# Learned estimates of DFT results for known or invented materials

With ML-RPBE, we obtain for the (110) surface of cubic NiMn [Pm-3m, cubic] an energy of hydrogen adsorption with the revised Perdew–Burke–Ernzerhof (RPBE) functional of -0.51 eV.
Calculations on the (01-12) surface of rhombohedral Si₃N₂ [R-3c, rhombohedral] with ML-r2SCAN yield a N adsorption energy (r2SCAN) of -0.42 eV.
With an ML model of the study of adsorption in HSE06 (starting from r2SCAN's structures), we obtain for the (11-3) surface of monoclinic ScNi₃P₂ [C2/m, monoclinic] an E_ads of CH₃ (HSE06) of 0.32 eV.
Calculations on the (110) surface of tetragonal LiMg₂Al₅ [I4/mmm, tetragonal] with an ML model of the study of adsorption in HSE06+D4 (starting from r2SCAN's structures) yield a hydrogen adsorption energy E_ads at the HSE06-D4 level of -0.28 eV.
Calculations on the (100) surface of tetragonal Lu₂YAlBr₃ [P4/mmm, tetragonal] with ML-RPBE yield an energy of hydrogen adsorption with the revised Perdew–Burke–Ernzerhof (RPBE) functional of -0.16 eV.
With an ML model of the study of adsorption in HSE06+D4 (starting from r2SCAN+rVV10's structures), we obtain for the (100) surface of cubic tantalum nitride [Fm-3m, cubic] a sulfur adsorption energy E_ads at the HSE06-D4 level of -1.85 eV.
Calculations on the (01-15) surface of rhombohedral Ba₃P₂O₆ [R-3m, rhombohedral] with an ML model of the study of adsorption in HSE06 (starting from r2SCAN+rVV10's structures) yield an E_ads of CO (HSE06) of -0.39 eV.
With ML-RPBE, we obtain for the (213) surface of tetragonal Ti₂Ge [I4/mcm, tetragonal] a ΔE_ads(OH) at the RPBE level of -2.08 eV.